Estimated by a model fitted to DFT

ML-r2SCAN+rVV10 gives WSe$_2$(0001) on rhombohedral InSe(0001) a work of separation (WoS) of 0.26 J m-2.

ML-r2SCAN+rVV10 gives body-centered cubic W(111) on TaNi$_2$(112) a work of separation (WoS) of 5.21 J m-2.

ML-r2SCAN+rVV10 gives FeAl$_3$Si$_2$(001) on Mo$_2$N(001) a work of separation (WoS) of 3.73 J m-2.

ML-r2SCAN+rVV10 predicts that the Mg(0001)/YAlO$_3$(010) (orthorhombic perovskite structure) interface (remark: this method failed a lab check: a work of adhesion's change between two substrates) has an interfacial cleavage energy of 1.99 J m-2.

ML-r2SCAN+rVV10 predicts that La(001) on NiSi(011) (MnP structure) (remark: this method has passed no lab check, and failed one on pairs that react) has an interfacial cleavage energy of 3.06 J m-2.

ML-r2SCAN+rVV10 predicts that Ni$_2$B(110) on AgBr(111) (remark: this method failed a lab check: work of separation) has a work of separation (WoS) of 1.74 J m-2.

ML-r2SCAN+rVV10 predicts that the Ga(010)/B$_2$O$_3$(01$\bar{1}$1) (trigonal boria structure) interface (remark: this method failed a lab check: a work of adhesion's change between two substrates) has an interfacial cleavage energy of 0.19 J m-2.

ML-r2SCAN+rVV10 predicts that C2/c SnNb2O6(100) on R-3c LaAlO3(0001) has a work of separation (WoS) of 0.91 J m-2.

ML-r2SCAN+rVV10 predicts that Cr$_2$AlC(10$\bar{1}$0) on BaZrO$_3$(100) (remark: this method failed a lab check: work of separation) has a work of separation (WoS) of 1.16 J m-2.

ML-r2SCAN+rVV10 gives Ag(110) on AlInP$_2$(001) [zincblende (100)] (remark: this method failed a lab check: work of separation) a work of separation (WoS) of 1.42 J m-2.

ML-r2SCAN+rVV10 gives Bi(0001) on ZrO2(110) (polar orthorhombic hafnia structure) (remark: this method failed a lab check: a work of adhesion's change between two substrates) an interfacial cleavage energy of 0.48 J m-2.

ML-r2SCAN+rVV10 predicts that TaB(010) on BAsO$_4$(100) (remark: this method failed a lab check: work of separation) has a work of separation (WoS) of 3.63 J m-2.